Estimated by a model fitted to DFT

| Compound | Symmetry | System | Functional | Remark | Result |
|---|---|---|---|---|---|
| alpha-quartz silicon(IV) oxide | - | complex formed by a vacancy on the O sublattice and Y on the Si site | ML-estimated hybrid DFT (HSE06) | shallow levels aren't counted | (+/2+) double donor level above the valence band 0.04 eV |
| monoclinic ordered Hf0.5Zr0.5O2 | No. 7 | complex formed by Ti on the Hf site and Re on the Zr site, ordered alloy phase | ML-predicted hybrid DFT (HSE06) | - | Eb for Re_Zr (q = +3) + Ti_Hf (q = +1) -> (Re_Zr–Ti_Hf) (q = +4) (positive = bound) -0.13 eV |
| hexagonal lanthanum(III) oxide | No. 164 | complex formed by the Fe interstitial and Y on the La site | surrogate hybrid DFT (HSE06) | - | Eb for Fermi level at the conduction band minimum (positive = bound) 0.14 eV |
| monoclinic HfO2 | P21/c | Fe on Hf's site next to W on Hf's site | estimated hybrid DFT (HSE06) | shallow levels aren't counted | (2-/-) double acceptor level above the valence band 4.04 eV |
| m-zirconium oxide | - | complex formed by the F interstitial and Be on the Zr site | ML-hybrid DFT (HSE06) | - | Eb for Be_Zr (q = -2) + F_i (q = -1) -> (Be_Zr–F_i) (q = -3) (positive = bound) 0.07 eV |
| 4H-SiC | P63mc | Cd on Si's site next to Y on C's site | surrogate hybrid DFT (HSE06) | - | Eb for Fermi level in the middle of the gap (positive = bound) 2.05 eV |
| alpha-gallium mononitride | - | complex formed by Lu on the Ga site and In on the Ga site | surrogate hybrid DFT (HSE06) | - | Eb for In_Ga (q = 0) + Lu_Ga (q = 0) -> (In_Ga–Lu_Ga) (q = 0) (positive = bound) -0.04 eV |
| cubic boron nitride | No. 216 | complex formed by Se on the N site and Mg on the B site | ML-predicted hybrid DFT (HSE06) | - | Eb for Mg_B (q = -1) + Se_N (q = +1) -> (Mg_B–Se_N) (q = 0) (positive = bound) 0.75 eV |
| theta-aluminium oxide | - | complex formed by the Be interstitial and Mg on the Al site | estimated hybrid DFT (HSE06) | shallow levels aren't counted | (-/+) transition level below the conduction band 1.02 eV |
| β-Ga2O3 | C2/m | La on Ga's site next to interstitial C | estimated hybrid DFT (HSE06) | shallow levels aren't counted | (0/+) donor level above the valence band 3.19 eV |
| rutile germanium oxide | - | complex formed by W on the Ge site and Al on the Ge site | ML-hybrid DFT (HSE06) | shallow levels aren't counted | (0/+) donor level above the valence band 3.04 eV |
| diamond cubic elemental silicon | No. 227 | complex formed by substitutional P and substitutional Li | surrogate hybrid DFT (HSE06) | - | Eb for neutral defects (positive = bound) 1.99 eV |
| zincite (zinc monoxide) | - | complex formed by a vacancy on the Zn sublattice and Zr on the Zn site | ML-estimated hybrid DFT (HSE06) | - | Eb for neutral defects (positive = bound) 5.47 eV |
| bromellite (beryllium monoxide) | - | complex formed by a native O interstitial and Cl on the O site | ML-predicted hybrid DFT (HSE06) | - | Eb for neutral defects (positive = bound) 4.8 eV |
| cubic yttrium(III) oxide | No. 206 | complex formed by Si on the Y site and P on the O site | surrogate hybrid DFT (HSE06) | - | Eb for P_O (q = -1) + Si_Y (q = -1) -> (P_O–Si_Y) (q = -2) (positive = bound) 1.18 eV |
| ZB gallium monoarsenide | - | complex formed by a vacancy on the As sublattice and Na on the Ga site | ML-predicted hybrid DFT (HSE06) | shallow levels aren't counted | (-/+) transition level above the valence band 0.47 eV |
| tetragonal zirconium(IV) silicate | No. 141 | complex formed by I on the O site and Al on the Zr site | estimated hybrid DFT (HSE06) | shallow levels aren't counted | (+/2+) double donor level above the valence band 0.86 eV |
| diamond-cubic germanium | - | complex formed by the Mn interstitial and substitutional Sb | surrogate hybrid DFT (HSE06) | - | Eb for Sb_Ge (q = +1) + Mn_i (q = +1) -> (Sb_Ge–Mn_i) (q = +2) (positive = bound) -0.14 eV |
| β-trisilicon tetranitride | - | interstitial Cr diffusion, q = +3 | ML-estimated hybrid DFT (HSE06) | - | migration barrier 0.51 eV |